None of the values below was calculated or measured; each is a machine-learned estimate of what the named method would yield. Some random noise has been added.

For a system consisting of Sn(100) in contact with rock salt-structured ZrN(001) across an interface containing 9.5 atoms/nm² of Mn (remark: this method has passed no lab check, and failed one on pairs that react), the ML-r2SCAN+rVV10 impurity-modified work of separation is 2.84 J/m^2.
With the ML-DFT-HSE06 functional, the binding energy of the complex (neutral defects, > 0 is attractive) for the Cu–W complex (Cu(i)–W(Ge)) in zinc blende Si0.5Ge0.5 (F-43m, compositionally ordered alloy) works out to about 2.13 eV.
Within ML-DFT-r2SCAN, the work of separation for an overlayer of Au(111) on rock salt-structured VC(001) with 9.3 C atoms per square nanometre at the buried interface (remark: not checked against measurements) comes to 0.54 J/m^2.
Within ML-DFT-HSE06, the binding energy (positive if they attract) (between neutral defects) for Be on Ge's site next to Sb on Si's site in zinc-blende SiGe (F-43m, an ordered alloy) comes to about 1.7 eV.
According to ML-DFT-HSE06, the binding energy for neutral defects (positive means attraction) for In on Al's site next to Si on Al's site in α-Al2O3 (R-3c) equals 1.0 eV.
Here the interfacial work of separation for an overlayer of TiAl(101) on HfO2(101) (tetragonal zirconia type) with Cl impurities at 1.2e15 cm⁻² at the buried interface (remark: not checked against measurements) is given by ML-DFT-r2SCAN as about 0.72 J/m^2.
When Cu(111) deposited over S at 8.1 atoms per nm² on rock salt-structured LiF(110) (remark: this method failed a lab check: a work of adhesion's change between two substrates) is treated with ML-r2SCAN+rVV10, the work of separation (relaxed separated slabs minus the joined interface, per unit area, with the impurity on its preferred side) is 0.52 J/m^2.
